Values estimated by a neural network for materials that may not exist (not simulated directly)

ML-r²SCAN predicts that HfZrMoPd (Pmmn) has a first (lowest) plasmon energy of 12.1 eV.
ML-r²SCAN gives Ba2Ca3Ag2 (C2/m) a first (lowest) plasmon energy of 6.8 eV.
ML-r²SCAN predicts that YMgZrAl2Ir4 (P21/m) has a first (lowest) plasmon energy of 16.8 eV.
ML-r²SCAN predicts that In3ZnGa3Sn2 (P-62m) has a first (lowest) plasmon energy of 12.4 eV.
ML-r²SCAN predicts that Li4EuIn (F-43m) has a first (lowest) plasmon energy of 9.8 eV.
ML-r2SCAN+rVV10 predicts that Ca2SrAl2Ge2 (R-3m) has a first (lowest) plasmon energy of 11.8 eV.
ML-r²SCAN predicts that Ba3Dy2Ga3 (P63/mmc) has a first (lowest) plasmon energy of 10.3 eV.
ML-r2SCAN+rVV10 predicts that La6SAs3O2 (C2/m) has a first (lowest) plasmon energy of 1.4 eV.
ML-r²SCAN predicts that MoRuV (Pnma) has a first (lowest) plasmon energy of 11.1 eV.
ML-r²SCAN predicts that Mg3Al9In3Ni12Ge4Pt (P4mm) has a first (lowest) plasmon energy of 16.6 eV.
ML-r²SCAN predicts that NbVGeC (P63mc) has a first (lowest) plasmon energy of 20.7 eV.
ML-r²SCAN predicts that Ta4V6Sn3Pd6 (Imma) has a first (lowest) plasmon energy of 16.8 eV.